These calculated values have been blurred a little, so none is exact

polar orthorhombic HfO2, nearest-neighbor pair of interstitial hydrogen and titanium in place of one hafnium atom; approximate HSE06; binding energy (positive if they attract) (Ti_Hf(+1) + H_i(+1) → Ti_Hf–H_i(+2)): 0.2 eV
beta-Ga2O3, Be_Ga-Ga_i complex; approximate HSE06 (remark: Be_Ga–Ga_i(+2) has rearranged away from the named sites; the host may rearrange around Be_Ga–Ga_i(0); at or just beyond a band edge in HSE06); ε(+2/0) referenced to the valence band edge: 4.31 eV
4H-SiC, silicon at a carbon site next to a V_C vacancy; approximate HSE06 (remark: Si_C–v_C can rearrange into a lower defect); complex binding energy for total charge -1: 1.55 eV
AlN (P63mc), Hf_Al + V_Al complex carrying total charge -2, wurtzite; approximate r2SCAN; diffusion barrier (in all three dimensions): 2.82 eV
diamond cubic Si (Fd-3m), Bi on Si's site next to Sb on Si's site; approximate HSE06; defect-pair binding energy for Bi_Si(+1) + Sb_Si(+1) → Bi_Si–Sb_Si(+2): -0.9 eV